Learned estimates of DFT results.

With an ML model of the study of a defect (r2SCAN, against HSE06's band edges), we obtain for interstitial S in NaLiB12C2 (space group Imma) (remark: further charges may be stable) a defect's formation energy in mid-gap, under the growth that favours it of 4.71 eV.
Calculations on the AlxGa1−xAs (x = 0.1875)/Si1−xGex (x = 0.65625) heterojunction, (110) orientation, at the in-plane lattice constant of Ge with ML-HSE06 + spin-orbit coupling (remark: this method failed a lab check) yield a hole barrier from the first layer into the second of -0.47 eV.
Calculations on orthorhombic Ag2SSnTe2 (space group Cmc2_1) with ML-r2SCAN+rVV10 yield a hole mass of 0.76 m_e.
Calculations on SmAsSe (space group P4/nmm) with ML-r2SCAN yield a bulk modulus of 79 GPa.